Estimated by a model fitted to DFT

At the estimated r2SCAN+rVV10 level, the interface between K (110) and Al-terminated 312 MAX-structured Ti3AlC2 (0001) (remark: this method has passed no lab check, and failed one on pairs that react) shows a work of separation of 0.85 J/m².